Machine-learned estimates follow: all values approximate what the named method would give, and none is a calculation or measurement. Some random noise has been added.

Using estimated DFT-r2SCAN, we find that the relaxed separation energy per unit area for the Cu(111)/NiGe(111) (MnP structure) interface with B at 12.3 atoms per nm² (remark: not checked against measurements) is 1.7 J m⁻².
Based on estimated r²SCAN+rVV10, the relaxed interfacial work of separation for Ni(111) on Al$_2$O$_3$(11$\bar{2}$0) (corundum structure) with 8.4e14 Si atoms per square centimetre trapped beneath the film (remark: this method failed a lab check: a work of adhesion's change between two substrates) is estimated at 1.8 J m⁻².
The interface segregation energy (referenced to the dopant inside the semiconductor, negative if the best interface site attracts it) that estimated DFT-r2SCAN assigns to Be at a site normally held by Si located at the Si(100)/Pt boundary (remark: an idealized interface) is -2.16 eV.
The neutral-interstitial binding energy for an extra Al atom between lattice sites added to a vacant site bordered by three Al in substitutional positions in Ge, according to estimated DFT-HSE06, is 3.25 eV.
The estimated DFT-HSE06 functional places the overall binding energy for a vacancy with one P and three Be on neighbouring lattice sites in germanium (remark: all defects neutral) at about 3.3 eV.
For substitutional Sn on the Si site at the interface of SiGe(100) with an overlayer of Y$_2$In (remark: an idealized interface), estimated DFT-r2SCAN gives the dopant segregation energy (positive if the dopant prefers the semiconductor interior to every interface site) as -0.12 eV.
Checked the estimated DFT-r2SCAN interfacial work of separation (both surfaces relaxed, impurity retained by the one that binds it more strongly) for a film of Ag(111) on Ca-terminated CaTiO$_3$(010) (orthorhombic perovskite structure) with an amount of H equivalent to 0.33 ML at the interface (remark: not checked against measurements) and got about 0.4 J m⁻².
This section concerns Cu at an interstitial site placed at the Na-on-Ge(110) interface (remark: an idealized interface), whose segregation energy (negative when the best interface site is more stable than a site inside the semiconductor) in estimated DFT-r2SCAN is -1.0 eV.
In the case of interstitial F next to interstitial S in CuAu-I ordered InGaAs2 (P-4m2, an ordered alloy), the binding energy for neutral pair from neutral constituents (positive = bound) from estimated DFT-HSE06 is 0.7 eV.
The short answer is that the estimated DFT-HSE06 binding energy of the complex (neutral pair from neutral constituents, positive means attraction) for S_N–Pd_B in BN (F-43m, #216) is about 1.2 eV.
Applied to the As_{O}-Cr_{i} associate in anatase TiO2, estimated DFT-HSE06 gives the complex binding energy (neutral pair from neutral constituents, > 0 is attractive) as about 2.65 eV.
The pair binding energy for neutral defects (energy released on pairing) obtained with estimated DFT-HSE06 for the Sc interstitial next to a Si substitutional on N in h-BN (P63/mmc) is 4.2 eV.
